Estimates, from a fitted model

For each compound: ML-estimated formation enthalpy [eV/atom]; ML-estimated volume per atom [Å³]; ML-estimated incompressibility [GPa]
SrH2Br2O7 -0.8 13.74 32.4
gallium monoxide -2.0 14.67 95
LiPrCl4 -2.5 24.0 35.8
As0.2P0.8 -0.04 20.0 29.9